Estimates for ideal, clean interfaces

[surrogate r²SCAN+rVV10] ScGe (010) (Cmcm)/SrAgP (10-10) (P63/mmc) junction (remark: this method failed a lab check: work of separation): work of separation = 1.02 J/m²